PdCu3C (211) (Pm-3m) by ML-r2SCAN → work function Φ 4.74 eV